According to ML-r²SCAN+rVV10, Sr2SnS4(010) covered by tetragonal BaTiO3(110) (remark: this method failed a lab check) has a W_sep of 0.9 J/m2. At the ML-r²SCAN+rVV10 level, Gd2O3(110) covered by AlInP2(100) [zincblende (110)] (remark: this method failed a lab check) shows a W_sep of 1.5 J/m2.